Estimated by a model fitted to DFT

1. hafnium oxide (space group Pca2$_1$), interstitial Ru (Ru$_{\mathrm{i}}$) diffusion, polar orthorhombic, q = +2: ML-predicted HSE06 migration barrier 3.28 eV